# Values estimated by a neural network for possibly hypothetical materials (not calculations)

formula; symmetry; method; electronic permittivity
Ti4FeCu15O25; P-3m1, #164; ML-HSE06; 6.17
CsPbSb; P3m1; ML-HSE06; 11.8